# Machine-learning estimates for materials that may not exist (not calculations)

Calculations on amorphous Si52Ta40Mg8 oxide with ML-hybrid DFT (HSE06) (remark: a learned potential made the glass) yield an estimated band gap (tail states included) of 4.98 eV.
With ML-DFT (r2SCAN), we obtain for amorphous Si–Ti–Sc–O (25.2 at.% Si, 4.4 at.% Ti, 4.4 at.% Sc and 65.9 at.% O) (remark: a learned potential made the glass) an estimated band gap (tail states included) of 3.49 eV.
Calculations on amorphous SiAsTeSe (atomic ratio Si:As:Te:Se = 14:39:11:36) with ML-hybrid DFT (HSE06) (remark: a learned potential made the glass) yield an estimated gap without tail states of 2.06 eV.
With ML-DFT (r2SCAN), we obtain for amorphous Si–Ti–Al–O (20.7 at.% Si, 6.9 at.% Ti, 6.9 at.% Al and 65.5 at.% O) (remark: a learned potential made the glass) an estimated band gap (tail states included) of 3.18 eV.
With ML-hybrid DFT (HSE06), we obtain for amorphous GaAs (atomic ratio Ga:As = 92:8) (remark: a learned potential made the glass) an estimated gap without tail states of 2.00 eV.
With ML-hybrid DFT (HSE06), we obtain for amorphous GaSiSe (atomic ratio Ga:Si:Se = 22:7:71) (remark: a learned potential made the glass) an estimated gap without tail states of 2.10 eV.
Calculations on amorphous Si–Mg–O (29.3 at.% Si, 6 at.% Mg and 64.7 at.% O) with ML-DFT (r2SCAN) (remark: a learned potential made the glass) yield an estimated band gap (tail states included) of 4.62 eV.
Calculations on amorphous Ga–La–O (30.8 at.% Ga, 9.2 at.% La and 60 at.% O) with ML-hybrid DFT (HSE06) (remark: a learned potential made the glass) yield an estimated band gap (tail states included) of 4.49 eV.
With ML-hybrid DFT (HSE06), we obtain for amorphous As25Sb14Si8Te53 (remark: a learned potential made the glass) an estimated gap without tail states of 1.41 eV.
With ML-hybrid DFT (HSE06), we obtain for amorphous GeAsSe (atomic ratio Ge:As:Se = 8:31:61) (remark: a learned potential made the glass) an estimated gap without tail states of 2.28 eV.
Calculations on amorphous Ge38Ga7S45Te10 with ML-hybrid DFT (HSE06) (remark: a learned potential made the glass) yield an estimated gap without tail states of 2.07 eV.
With ML-hybrid DFT (HSE06), we obtain for amorphous Ti59Sb31La10 oxide (remark: a learned potential made the glass) an estimated band gap (tail states included) of 4.02 eV.
Calculations on amorphous Mg–Si–O–N (34.2 at.% Mg, 14 at.% Si, 31.1 at.% O and 20.7 at.% N) with ML-DFT (r2SCAN) (remark: a learned potential made the glass) yield an estimated band gap (tail states included) of 2.69 eV.
With ML-hybrid DFT (HSE06), we obtain for amorphous Si55La39Sc6 oxide (remark: a learned potential made the glass) an estimated band gap (tail states included) of 5.78 eV.
Calculations on amorphous Al–Ge–O (22.2 at.% Al, 14.8 at.% Ge and 63 at.% O) with ML-DFT (r2SCAN) (remark: a learned potential made the glass) yield an estimated band gap (tail states included) of 3.74 eV.
With ML-hybrid DFT (HSE06), we obtain for amorphous Si38Y32Al30 oxide (remark: a learned potential made the glass) an estimated band gap (tail states included) of 5.65 eV.
Calculations on amorphous Sb15S12Se53Te20 with ML-hybrid DFT (HSE06) (remark: a learned potential made the glass) yield an estimated gap without tail states of 1.47 eV.
Calculations on amorphous Si–Sc–O–N (23 at.% Si, 14.7 at.% Sc, 51.1 at.% O and 11.2 at.% N) with ML-DFT (r2SCAN) (remark: a learned potential made the glass) yield an estimated band gap (tail states included) of 3.41 eV.
With ML-DFT (r2SCAN), we obtain for amorphous Si–Al–La–O–N (21.4 at.% Si, 9.5 at.% Al, 7.3 at.% La, 49.4 at.% O and 12.4 at.% N) (remark: a learned potential made the glass) an estimated band gap (tail states included) of 3.45 eV.
Calculations on amorphous Si–Y–Ta–O–N (25.4 at.% Si, 7.4 at.% Y, 4.1 at.% Ta, 45.5 at.% O and 17.7 at.% N) with ML-hybrid DFT (HSE06) (remark: a learned potential made the glass) yield an estimated band gap (tail states included) of 4.02 eV.
With ML-DFT (r2SCAN), we obtain for amorphous Si–Al–O–N (22.3 at.% Si, 16.2 at.% Al, 46.7 at.% O and 14.8 at.% N) (remark: a learned potential made the glass) an estimated band gap (tail states included) of 3.71 eV.
Calculations on amorphous Si–Al–Sc–O–N (34.6 at.% Si, 1.9 at.% Al, 1.5 at.% Sc, 37.2 at.% O and 24.8 at.% N) with ML-DFT (r2SCAN) (remark: a learned potential made the glass) yield an estimated band gap (tail states included) of 3.22 eV.
Calculations on amorphous SiAsTeSe (atomic ratio Si:As:Te:Se = 4:8:18:70) with ML-r2SCAN+D3 (remark: a learned potential made the glass) yield an estimated gap without tail states of 1.35 eV.
Calculations on amorphous Mg–Si–O–N (21 at.% Mg, 21 at.% Si, 48.2 at.% O and 9.9 at.% N) with ML-DFT (r2SCAN) (remark: a learned potential made the glass) yield an estimated band gap (tail states included) of 3.47 eV.